Machine-learning estimates for possibly hypothetical materials.

Formula & Space group & Theory & Conduction-band polaron binding energy [meV] \\
\hline
BaGeSiO$_{5}$ & No. 15 & ML-r²SCAN & 137 \\
C10H20O2Si & P-1 & ML-r²SCAN & 136 \\
KSbCl$_{6}$ & No. 15 & ML-r2SCAN+rVV10 and r2SCAN & 95 \\
Pb$_{3}$TiO$_{6}$ & No. 36 & ML-r²SCAN & 106 \\
In3SeS2F3 & Cmc21 & ML-r2SCAN+rVV10 and r2SCAN & 46 \\
Y6Cd4Te3S9O & Pmn21 & ML-r2SCAN+rVV10 and r2SCAN & 46 \\
LiVO$_{2}$(IO$_{3}$)$_{2}$ & No. 14 & ML-r²SCAN & 285 \\
In2Ga13SbO24 & P1 & ML-r²SCAN & 123 \\
Ga$_{5}$P$_{3}$Se$_{2}$S & No. 25 & ML-r²SCAN & 13 \\
MgRh$_{2}$SnN$_{4}$ & No. 121 & ML-r²SCAN & 14 \\
Ca$_{2}$RuH$_{6}$ & No. 225 & ML-r²SCAN & 105 \\
Na$_{8}$N$_{2}$Te & No. 109 & ML-r²SCAN & 46 \\